Machine-learning estimates, not calculations

Calculations on the B_In-Si_Ga pair in In0.5Ga0.5As, with In and Ga in alternate (001) planes (the real alloy is mostly random) with ML-HSE06 yield a binding energy (positive if they attract) (Fermi level at the conduction band's bottom) of -0.07 eV.
Calculations on the Cl-on-Ge substitution and interstitial F on neighbouring sites in diamond-cubic Ge with surrogate HSE06 yield a binding energy for all-neutral constituents of 1.7 eV.
With surrogate HSE06, we obtain for substitutional magnesium on the silicon sublattice next to phosphorus substituting for hafnium in hafnon (HfSiO4) a neutral binding energy of 5.01 eV.
With ML-HSE06, we obtain for interstitial N next to interstitial vanadium (V, which isn't a vacancy) in monoclinic HfO2 (P21/c) a binding energy E$_{b}$ ($\mathrm{N_{i}}^{0}$ + $\mathrm{vanadium_{i}}^{+2}$ ⇌ ($\mathrm{N_{i}}$-$\mathrm{vanadium_{i}}$)$^{+2}$, positive = bound) of 1.63 eV.
With ML-predicted HSE06, we obtain for one Ti atom in place of a host C atom directly beside one N atom in place of a host C atom in diamond a charge-conserving binding energy for N_C(-1) + Ti_C(0) → N_C–Ti_C(-1) of 2.67 eV.
With ML-estimated HSE06, we obtain for a single Zr atom replacing Si directly beside one K atom in place of a host Si atom in β-Si3N4 a complex binding energy with E_F at the valence band's top of 0.68 eV.
Calculations on Ge on Ga's site next to Ti on Ga's site in zinc-blende GaAs (F-43m) with surrogate HSE06 yield a complex binding energy, Ge_Ga(+1) + Ti_Ga(+1) → Ge_Ga–Ti_Ga(+2) of -0.29 eV.
With surrogate HSE06, we obtain for a complex of the Cl_N substitutional defect and substitutional W on the B site at nearest-neighbour separation in h-BN a binding energy (positive if they attract) (Cl_N(+1) + W_B(0) → Cl_N–W_B(+1)) of 3.36 eV.
With ML-estimated HSE06, we obtain for an extra Cu atom between lattice sites next to Mg on the Si sublattice in alpha-quartz SiO2 (P3221) a binding energy (positive if they attract) (between neutral defects) of 7.02 eV.
Calculations on Be on Zr's site next to La on Hf's site in HfZrO4 (Pc) (an ordered alloy) with estimated HSE06 yield a binding energy (positive if they attract) (between neutral defects) of 1.76 eV.
Calculations on Si on Ga's site next to Y on Ga's site in wurtzite GaN (P63mc) with ML-HSE06 yield a binding energy of the pair in charge state +1 of 0.14 eV.
With surrogate HSE06, we obtain for the Ti_La substitutional defect directly beside substitutional Be on the La site in rhombohedral LaAlO3 (R-3c) a binding energy at E_F = the valence band's top of 0.22 eV.
Calculations on the nearest-neighbour pair of the Al_i defect and one Fe atom in place of a host Al atom in α-Al2O3 with ML-estimated HSE06 yield a Fermi-level-dependent binding energy at the valence band's top of -1.22 eV.
Calculations on the Co_Si-Ni_i complex in Si-I with ML-predicted HSE06 yield a binding energy (positive if they attract) (Co_Si(0) + Ni_i(0) → Co_Si–Ni_i(0)) of 0.36 eV.
With surrogate HSE06, we obtain for a nearest-neighbor pair of rhenium on the zinc site and hafnium substituting for zinc in zinc-blende ZnS a fixed-charge binding energy (q = +3) of -0.62 eV.
Calculations on substitutional F on the O site adjacent to a single N interstitial in bixbyite Y2O3 with ML-predicted HSE06 yield a defect-pair binding energy for F_O(+1) + N_i(+3) → F_O–N_i(+4) of -0.63 eV.
With estimated HSE06, we obtain for Mo on Sn's site next to Ti on Sn's site in α-SnO (P4/nmm) a reaction energy gain for Mo_Sn(+2) + Ti_Sn(0) → Mo_Sn–Ti_Sn(+2) of -0.03 eV.
Calculations on the nearest-neighbour pair of one Mg atom in place of a host Ga atom and an extra Mn atom between lattice sites in beta-Ga2O3 (C2/m) with surrogate HSE06 yield a defect-pair binding energy for Mg_Ga(-1) + Mn_i(+2) → Mg_Ga–Mn_i(+1) of 1.12 eV.
With estimated HSE06, we obtain for a complex of the N interstitial and substitutional Ge on the Zr site at nearest-neighbour separation in monoclinic ZrO2 a Fermi-level-dependent binding energy at the host's own trapped hole's level of 1.51 eV.
With ML-estimated HSE06, we obtain for the nearest-neighbour configuration of the La-on-In substitution and the Cl interstitial in zinc-blende InP (F-43m) a fixed-charge binding energy for La_In(0) + Cl_i(+1) → La_In–Cl_i(+1) of 0.32 eV.
Calculations on a complex of an interstitial N atom and a single F atom replacing As at nearest-neighbour separation in zinc-blende AlAs (F-43m) with ML-HSE06 yield a binding energy when E_F lies at the valence band's top of 1.09 eV.
Calculations on a complex of Na substituting for Zn and an extra, interstitial Se atom in zinc-blende ZnSe (F-43m) with surrogate HSE06 yield a reaction energy gain for Na_Zn(-1) + Se_i(+2) → Na_Zn–Se_i(+1) of 1.25 eV.
With estimated HSE06, we obtain for interstitial C next to interstitial Ni in 4H-SiC a charge-conserving binding energy for C_i(-1) + Ni_i(0) → C_i–Ni_i(-1) of 1.59 eV.
Calculations on a nearest-neighbor pair of interstitial F and H in place of one Ge atom in SiGe, ordered as zinc blende (the real alloy is random) with ML-estimated HSE06 yield a neutral complex dissociation energy of 2.28 eV.